{"formula": "Hf48Ni48Si4 glass", "xc": "ML-DFT (r2SCAN)", "remark": "a learned potential made the glass", "density [g/cm³]": 12.3}
{"formula": "amorphous In0.32Al0.32Zn0.2Sn0.16O1.48", "xc": "ML-r2SCAN+rVV10", "remark": "a learned potential made the glass", "density [g/cm³]": 5.5}
{"formula": "amorphous Hf0.59Al0.28Ta0.13O1.925", "xc": "ML-r2SCAN+rVV10", "remark": "a learned potential made the glass", "density [g/cm³]": 8.0}
{"formula": "amorphous Zn0.42In0.39Sn0.19O1.385", "xc": "ML-r2SCAN+rVV10", "remark": "a learned potential made the glass", "density [g/cm³]": 6.4}
{"formula": "amorphous Hf33Al27La27Zr13 oxynitride with 6% N", "xc": "ML-r2SCAN+rVV10", "remark": "a learned potential made the glass", "density [g/cm³]": 6.6}
{"formula": "amorphous B0.81La0.19O1.5", "xc": "ML-r2SCAN+rVV10", "remark": "a learned potential made the glass", "density [g/cm³]": 3.3}
{"formula": "amorphous La89Ba6Hf5 oxide", "xc": "ML-r2SCAN+rVV10", "remark": "a learned potential made the glass", "density [g/cm³]": 6.3}
{"formula": "amorphous Ge23S43Te34", "xc": "ML-r2SCAN+rVV10", "remark": "a learned potential made the glass", "density [g/cm³]": 4.0}
{"formula": "amorphous S9Sb16Se75", "xc": "ML-r2SCAN+rVV10", "remark": "a learned potential made the glass", "density [g/cm³]": 4.5}
{"formula": "amorphous P70Pt30", "xc": "ML-DFT (r2SCAN)", "remark": "a learned potential made the glass", "density [g/cm³]": 7.7}
{"formula": "Ga72Ge6Sb22 glass", "xc": "ML-r2SCAN+rVV10", "remark": "a learned potential made the glass", "density [g/cm³]": 5.7}
{"formula": "amorphous W16Se84", "xc": "ML-r2SCAN+rVV10", "remark": "a learned potential made the glass", "density [g/cm³]": 5.0}
{"formula": "amorphous Ni53Zr47 oxynitride with 30% N", "xc": "ML-r2SCAN+rVV10", "remark": "a learned potential made the glass", "density [g/cm³]": 5.7}
{"formula": "amorphous As30Ge26Sb5Te39", "xc": "ML-r2SCAN+rVV10", "remark": "a learned potential made the glass", "density [g/cm³]": 5.3}
{"formula": "Al12Ca25Hf29La34 glass", "xc": "ML-DFT (r2SCAN)", "remark": "a learned potential made the glass", "density [g/cm³]": 6.0}
{"formula": "amorphous Si0.63Sr0.21Ca0.16OxNy (N/(N+O) = 0.25)", "xc": "ML-r2SCAN+rVV10", "remark": "a learned potential made the glass", "density [g/cm³]": 3.2}
{"formula": "amorphous La0.67Sr0.22Hf0.11O1.445", "xc": "ML-r2SCAN+rVV10", "remark": "a learned potential made the glass", "density [g/cm³]": 6.1}
{"formula": "amorphous Si0.93Na0.07OxNy (N/(N+O) = 0.25)", "xc": "ML-r2SCAN+rVV10", "remark": "a learned potential made the glass", "density [g/cm³]": 2.5}
{"formula": "amorphous Zn0.62Sn0.16Ge0.14In0.08O1.34", "xc": "ML-r2SCAN+rVV10", "remark": "a learned potential made the glass", "density [g/cm³]": 5.8}
{"formula": "Ba18Ni74Zr8 glass", "xc": "ML-DFT (r2SCAN)", "remark": "a learned potential made the glass", "density [g/cm³]": 7.1}
{"formula": "amorphous Ti0.54Si0.23Te0.23O2", "xc": "ML-r2SCAN+rVV10", "remark": "a learned potential made the glass", "density [g/cm³]": 3.9}
{"formula": "amorphous Y0.39Hf0.33La0.28O1.665", "xc": "ML-r2SCAN+rVV10", "remark": "a learned potential made the glass", "density [g/cm³]": 6.8}
{"formula": "amorphous Zr60Hf40 oxide", "xc": "ML-r2SCAN+rVV10", "remark": "a learned potential made the glass", "density [g/cm³]": 7.1}
{"formula": "amorphous Zn35In31Ga19Sn15 oxide", "xc": "ML-r2SCAN+rVV10", "remark": "a learned potential made the glass", "density [g/cm³]": 6.2}
{"formula": "amorphous Nb0.54Hf0.46OxNy (N/(N+O) = 0.12)", "xc": "ML-r2SCAN+rVV10", "remark": "a learned potential made the glass", "density [g/cm³]": 6.8}
{"formula": "amorphous Cu50Pb40Hf10 oxide", "xc": "ML-r2SCAN+rVV10", "remark": "a learned potential made the glass", "density [g/cm³]": 7.6}
{"formula": "amorphous Sb29Se46S25", "xc": "ML-r2SCAN+rVV10", "remark": "a learned potential made the glass", "density [g/cm³]": 4.6}
{"formula": "Al8B25Fe67 glass", "xc": "ML-DFT (r2SCAN)", "remark": "a learned potential made the glass", "density [g/cm³]": 6.8}
{"formula": "Co25Cu61P14 glass", "xc": "ML-DFT (r2SCAN)", "remark": "a learned potential made the glass", "density [g/cm³]": 8.3}
{"formula": "amorphous Al0.43Si0.42Ba0.15OxNy (N/(N+O) = 0.34)", "xc": "ML-r2SCAN+rVV10", "remark": "a learned potential made the glass", "density [g/cm³]": 3.4}
{"formula": "amorphous Ta0.36Pb0.35Ti0.29O1.83", "xc": "ML-r2SCAN+rVV10", "remark": "a learned potential made the glass", "density [g/cm³]": 7.1}
{"formula": "B12Co18Mo63Ta7 glass", "xc": "ML-DFT (r2SCAN)", "remark": "a learned potential made the glass", "density [g/cm³]": 10.1}